Machine-learning estimates for materials that may not exist (not calculations)

[ML-r2SCAN+rVV10] GaNaF6 (No. 12): electron effective mass = 5.9 m0
[ML-r²SCAN] a-Si-La-Ti-O-N (cation ratio Si:La:Ti = 51:46:3, N/(N+O) = 0.27) (remark: a learned potential made the glass): estimated band gap (tail states included) = 3.01 eV